- SmTiTe2N (Pc, No. 7): ML-r2SCAN meta-GGA (remark: 4f levels left out) predicted VBM–CBM gap 0.0 eV
- Ba3O4 (Cmmm, No. 65), neutral barium vacancy defect, Ba-rich: ML-r²SCAN+U energy of formation 6.3 eV